Surrogate-model predictions

When the Te_O–Mg_Hf center in monoclinic HfO₂ is calculated with ML-predicted HSE06, the binding energy (positive if they attract) (between neutral defects) is 3.95 eV.

When the V_O–Sb_Ga center in β-Ga₂O₃ (C2/m) is calculated with ML-predicted HSE06, the binding energy (positive if they attract) (between neutral defects) is 1.06 eV.

We ran surrogate HSE06 on the Cuᵢ–La_Al center in alpha-Al₂O₃ (R3̄c) and found that its binding energy (positive if they attract) (La_Al(0) + Cu_i(+2) → La_Al–Cu_i(+2)) is 0.35 eV.

When interstitial tungsten diffusion in SiC (F4̄3m) (3C, charge state 0) is calculated with ML-predicted HSE06, the migration barrier is 2.25 eV.

When the Sn_Ga–Na_Ga center in GaN is calculated with ML-HSE06, the binding energy (positive if they attract) (Na_Ga(-1) + Sn_Ga(+1) → Na_Ga–Sn_Ga(0)) is 0.6 eV.

We ran ML-predicted r2SCAN on interstitial zinc diffusion in Si₂N₂O (Cmc2₁) (orthorhombic, charge state +1) and found that its migration barrier is 0.46 eV.

When the Zrᵢ–Li_Zr center in monoclinic ZrO₂ is calculated with surrogate HSE06 (remark: shallow levels aren't counted), the transition level above valence band (+1/0) is 4.07 eV.

We ran ML-estimated HSE06 on the Crᵢ–La_Si center in Si and found that its binding energy (positive if they attract) (between neutral defects) is 1.35 eV.

We ran surrogate HSE06 on P on N's site next to interstitial K in wurtzite AlN (P63mc) (remark: shallow levels aren't counted) and found that its transition level above valence band (+2/+1) is 0.5 eV.